La3Fe4As4 (Immm) was studied in ML-r²SCAN, where its C_abs/V of a small sphere in water (700–1350 nm) equals 5.77 μm²/μm³.

MgIn6Sn5 (Cmmm) was studied in ML-r²SCAN, where its C_abs/V of a small sphere in water (700–1350 nm) equals 1.08 μm²/μm³.

Within ML-r2SCAN+rVV10, Ce3Ga12Hg4Sb3Te8 (P63/mmc) is found to have a C_abs/V of a small sphere in water (700–1350 nm) of 2.55 μm²/μm³.

Within ML-r²SCAN, In4Si (P2/m, No. 10) is found to have a C_abs/V of a small sphere in water (700–1350 nm) of 1.73 μm²/μm³.

Within ML-r²SCAN, Sc4TeIr3 (I4/mmm) is found to have a C_abs/V of a small sphere in water (700–1350 nm) of 5.15 μm²/μm³.

Li6Zr3GaCu4P16 (R3m) was studied in ML-r²SCAN, where its C_abs/V of a small sphere in water (700–1350 nm) equals 5.70 μm²/μm³.

Within ML-r²SCAN, Sr3Sn3Pt3RhAu9 (Amm2, No. 38) is found to have a C_abs/V of a small sphere in water (700–1350 nm) of 5.24 μm²/μm³.

Zn3Ga8Cu2AgAu6 (P63/mmc) was studied in ML-r²SCAN, where its C_abs/V of a small sphere in water (700–1350 nm) equals 2.52 μm²/μm³.

Sc3AgP (P4/mbm, No. 127) was studied in ML-r²SCAN, where its C_abs/V of a small sphere in water (700–1350 nm) equals 7.10 μm²/μm³.

Zr3NiPdAuZn3 (P-6, No. 174) was studied in ML-r²SCAN, where its C_abs/V of a small sphere in water (700–1350 nm) equals 4.91 μm²/μm³.

Sc4CuAu2Mn (C2221, No. 20) was studied in ML-r²SCAN, where its C_abs/V of a small sphere in water (700–1350 nm) equals 8.42 μm²/μm³.

Sr3Sc3Mn9Al31Pd4 (P4/mmm, No. 123) was studied in ML-r²SCAN, where its C_abs/V of a small sphere in water (700–1350 nm) equals 4.59 μm²/μm³.

Ni4AlS4 (P-43m) was studied in ML-r²SCAN, where its C_abs/V of a small sphere in water (700–1350 nm) equals 11.0 μm²/μm³.

HfPd3Ta2 (P-3m1, No. 164) was studied in ML-r²SCAN, where its C_abs/V of a small sphere in water (700–1350 nm) equals 4.21 μm²/μm³.

Ge3AgTi (Cmcm, No. 63) was studied in ML-r²SCAN, where its C_abs/V of a small sphere in water (700–1350 nm) equals 3.36 μm²/μm³.

Within ML-r²SCAN, Ti3NO2 (P-3m1, No. 164) is found to have a C_abs/V of a small sphere in water (700–1350 nm) of 2.34 μm²/μm³.

Within ML-r²SCAN, Rh4PdIn (F-43m) is found to have a C_abs/V of a small sphere in water (700–1350 nm) of 2.57 μm²/μm³.

TiIrPtIn (I-4m2) was studied in ML-r²SCAN, where its C_abs/V of a small sphere in water (700–1350 nm) equals 3.58 μm²/μm³.

Within ML-r²SCAN, NbMg3O3 (R-3m) is found to have a C_abs/V of a small sphere in water (700–1350 nm) of 7.01 μm²/μm³.

Within ML-r²SCAN, FeIn4 (I4/mmm, No. 139) is found to have a C_abs/V of a small sphere in water (700–1350 nm) of 3.79 μm²/μm³.

La3Rh2Sb3 (Cmcm, No. 63) was studied in ML-r²SCAN, where its C_abs/V of a small sphere in water (700–1350 nm) equals 5.75 μm²/μm³.

Within ML-r²SCAN, NaZn2Ge2 (P4/nmm, No. 129) is found to have a C_abs/V of a small sphere in water (700–1350 nm) of 6.65 μm²/μm³.

Within ML-r²SCAN, ThCrC2 (Pnma, No. 62) is found to have a C_abs/V of a small sphere in water (700–1350 nm) of 4.89 μm²/μm³.

Within ML-r²SCAN, La2Ti3GeP3Pt11 (I4/mmm, No. 139) is found to have a C_abs/V of a small sphere in water (700–1350 nm) of 4.01 μm²/μm³.

Mg3Cu18GeAu2 (I4/mmm, No. 139) was studied in ML-r²SCAN, where its C_abs/V of a small sphere in water (700–1350 nm) equals 1.84 μm²/μm³.

Ge3Hg (P63/mmc, No. 194) was studied in ML-r²SCAN, where its C_abs/V of a small sphere in water (700–1350 nm) equals 3.84 μm²/μm³.

Within ML-r²SCAN, Lu3Ag4Au2 (C2/m, No. 12) is found to have a C_abs/V of a small sphere in water (700–1350 nm) of 5.19 μm²/μm³.

Within ML-r²SCAN, RaLa2Rh (Immm, No. 71) is found to have a C_abs/V of a small sphere in water (700–1350 nm) of 6.91 μm²/μm³.

Within ML-r²SCAN, Al3Ga3Co2Rh17 (I4/m, No. 87) is found to have a C_abs/V of a small sphere in water (700–1350 nm) of 2.66 μm²/μm³.

Within ML-r²SCAN, Pd7In2 (P-3m1, No. 164) is found to have a C_abs/V of a small sphere in water (700–1350 nm) of 4.54 μm²/μm³.

Mn4ZnCr2Cu4Tc2 (Cmmm, No. 65) was studied in ML-r²SCAN, where its C_abs/V of a small sphere in water (700–1350 nm) equals 3.80 μm²/μm³.

TaNbCSe2 (P3m1, No. 156) was studied in ML-r2SCAN+rVV10, where its C_abs/V of a small sphere in water (700–1350 nm) equals 7.38 μm²/μm³.